A machine-learned model estimated all of the following values to approximate the stated functional; they are not calculations or measurements. Some random noise has been added.

We report the ML-predicted HSE06 binding energy (cost of moving the two defects far apart, all species neutral) for Zn occupying one Ge site with an extra Pd atom between lattice sites as its nearest neighbour in SiGe as about 1.72 eV.
Evaluating the stepwise interstitial binding energy for the complex formed when an interstitial Na atom joins a vacancy with four S on neighbouring lattice sites in Ge (remark: all defects neutral) with ML-predicted HSE06 gives 2.1 eV.
Our ML-predicted HSE06 estimate of the neutral binding energy (referenced to the two isolated neutral defects, positive if pairing is favoured) for the nearest-neighbour configuration of H at an interstitial site and a single Ca atom replacing Ge in Ge (Fd-3m) is about 1.8 eV.
Modelling Cr substituting for Si and substitutional Be on the Si site in adjacent positions in the Si lattice with ML-predicted HSE06, one finds that the neutral binding energy (referenced to the two isolated neutral defects, positive if pairing is favoured) is about 0.8 eV.
The predicted interstitial trapping energy for a single Be3V defect in Ge (Fd-3m) after capturing the Ti interstitial (remark: all defects neutral), using ML-predicted HSE06, is 2.5 eV.
